Estimated by a model fitted to DFT

At the ML-predicted r2SCAN+rVV10 level, a film of AlB2-type ThNi$_{2}$(10$\bar{1}$1) on fcc gold(111) shows a separation work of 2.88 J/m².
According to ML-predicted r2SCAN+rVV10, a film of Heusler Co$_{2}$MnGe(100) on MAX-phase Ti$_{2}$AlN(10$\bar{1}$0) has a separation work of 3.41 J/m².
At the ML-predicted r2SCAN+rVV10 level, a film of hexagonal vanadium aluminum carbide (0001) on cubic indium arsenide (100) (remark: this method failed a lab check: work of separation) shows a separation work of 3.1 J/m².
At the ML-predicted r2SCAN+rVV10 level, a film of rhombohedral zinc metagermanate (0001) on rhombohedral cadmium chloride (0001) shows a separation work of 0.29 J/m².
According to ML-predicted r2SCAN+rVV10, a film of AlB2-type ThNi$_{2}$(10$\bar{1}$0) on CaCu5-type YCo$_{5}$(11$\bar{2}$1) has a separation work of 3.92 J/m².
According to ML-predicted r2SCAN+rVV10, Pm-3m Cu3Au(110) on P2/c LuTaO4(010) (remark: this method failed a lab check: work of separation) has a separation work of 0.86 J/m².
According to ML-predicted r2SCAN+rVV10, a film of hexagonal beryllium(0001) on tetragonal strontium tungstate (001) (remark: this method failed a lab check: work of separation) has a separation work of 0.5 J/m².
According to ML-predicted r2SCAN+rVV10, a film of hexagonal holmium(0001) on orthorhombic Ta$_{5}$B$_{6}$(010) has a separation work of 4.23 J/m².
At the ML-predicted r2SCAN+rVV10 level, a film of rhombohedral PtTe(0001) on orthorhombic barium iodide (001) (remark: this method failed a lab check: work of separation) shows a separation work of 0.31 J/m².
At the ML-predicted r2SCAN+rVV10 level, Fm-3m Li2S(111) on P4/nmm BaZrN2(001) shows a separation work of 0.71 J/m².
At the ML-predicted r2SCAN+rVV10 level, a film of pyrochlore bismuth iridate (100) on bcc tungsten(110) shows a separation work of 3.34 J/m².
At the ML-predicted r2SCAN+rVV10 level, a film of tetragonal Hf$_{3}$Ge(100) on orthorhombic chrome carbide (001) shows a separation work of 4.43 J/m².
According to ML-predicted r2SCAN+rVV10, a film of bcc tungsten(110) on rhombohedral KNdS$_{2}$(10$\bar{1}$4) (remark: this method failed a lab check: work of separation) has a separation work of 1.34 J/m².
According to ML-predicted r2SCAN+rVV10, a film of orthorhombic Y$_{3}$TaO$_{7}$(100) on tetragonal zinc tin arsenide (110) has a separation work of 0.71 J/m².
At the ML-predicted r2SCAN+rVV10 level, Pbcn CaNb2O6(100) on R-3 NiTiO3(0001) shows a separation work of 1.63 J/m².
According to ML-predicted r2SCAN+rVV10, P63/mmc Re(10-10) on P63/mmc Ti3Al(10-10) has a separation work of 6 J/m².